Throughout this document, values are a machine-learned model's estimates of what the named functional would produce, not calculations or measurements. Some random noise has been added.

Using ML-predicted r2SCAN, we find that the segregation energy for the Hf interstitial at the interface between NiB (relaxed from COD 9008947) and Si(110) (remark: an idealized interface) is -2.94 eV.
ML-predicted r2SCAN puts the relaxed film-substrate work of separation for Ag(111) bonded to B-ended TiB2(0001) (aluminium diboride structure) with C at a dose of 1.8e14 cm^-2 in between (remark: not checked against measurements) at 1.68 J/m².
If ML-predicted r2SCAN is used for the interface between Ni(111) and β-gallia-type Al2O3(100) containing a sheet density of 1.2e15 F atoms per cm² (remark: not checked against measurements), the resulting work of separation after relaxation is 0.2 J/m².
Result for the Mn interstitial and one Be atom in place of a host Ge atom in adjacent positions in the GeO2 (P3121) lattice, ML-predicted HSE06 level, pairing energy (isolated neutral defects minus neutral pair, positive if bound): 6.7 eV.
Checked the ML-predicted HSE06 defect binding energy (pair and separate parts all uncharged, positive means bound) for the nearest-neighbour configuration of an interstitial Ag atom and an extra Fe atom between lattice sites in rutile GeO2 and got -0.1 eV.
With exchange and correlation described by ML-predicted HSE06, the complex binding energy (sum of the two neutral formation energies minus that of the neutral pair) for Si2N2O with the Si monovacancy sitting right next to Ca substituting for N is 7.89 eV.
For one Co atom in an interstitial position at the Pd/SiGe(110) interface (remark: an idealized interface), we find the ML-predicted r2SCAN segregation energy (energy change on moving the dopant from inside the semiconductor to its most stable interface site) to be about -2.3 eV.
We report the ML-predicted r2SCAN segregation energy for an interstitial Na atom at the plane of contact between HfRu and Si(110) (remark: an idealized interface) as -1.40 eV.
Method: ML-predicted r2SCAN; property: solute segregation energy (energy with the dopant at its preferred interface site less that with it in the semiconductor); structure: the Mo_i defect at the plane of contact between V5Si3 and SiGe(110) (remark: an idealized interface); value: -3.0 eV.
The value we adopt for the ML-predicted HSE06 pair binding strength (energy by which the neutral pair lies below its separate neutral constituents) of the V_Zn defect with a single Ta atom replacing In as its nearest neighbour in crystalline InGaZnO4, with Ga and Zn ordered in rows is 4.0 eV.
In ML-predicted HSE06, the binding energy associated with the nearest-neighbour configuration of a single Ag interstitial and the Cr-on-Hf substitution in monoclinic HfO2 (remark: all defects neutral) is 4.70 eV.
System: Sn(100) in contact with TiSi(210) (FeB structure) across an interface containing 8.9 atoms/nm² of H (remark: not checked against measurements); functional: ML-predicted r2SCAN; separation energy per unit area (after relaxation, impurity kept on the side that minimizes the energy): 0.74 J/m².
We consider S on the Si sublattice at the interface between amorphous Sc0.6La0.4O1.5 and Si(001) (remark: an idealized interface; a learned potential made the glass), for which the ML-predicted r2SCAN segregation energy per dopant atom is about -1.26 eV.
